These calculated values have been blurred a little, so none is exact

crystal  case  functional  remark  result
ferroelectric orthorhombic HfO2  nearest-neighbour pair of a single N atom replacing O and the Si_Hf substitutional defect  approximate HSE06  some electrons of N_O–Si_Hf(-2) may be the host's own  binding energy associated with N_O(-1) + Si_Hf(-1) → N_O–Si_Hf(-2) 0.04 eV
α-quartz SiO2  Al_Si-Sn_Si complex  approximate HSE06  -  neutral binding energy 0.07 eV
4H-SiC  Ga on Si's site next to Si on C's site  approximate HSE06  Ga_Si–Si_C can rearrange into a lower defect  binding energy (positive if they attract) (Ga_Si(-1) + Si_C(0) → Ga_Si–Si_C(-1)) 0.05 eV
silicon  Au at a site normally held by Si as a nearest neighbour of Te at a site normally held by Si  approximate HSE06  at or just beyond a band edge in HSE06  transition level above valence band (+2/+1) 0.01 eV
wurtzite AlN  nearest-neighbor pair of an extra, interstitial N atom and S in place of one N atom  approximate HSE06  S_N–N_i(+4) has rearranged away from the named sites; S_N–N_i(+4) may not be converged; the host may rearrange around S_N–N_i(+2)  ε(+4/+2) − E_V 1.12 eV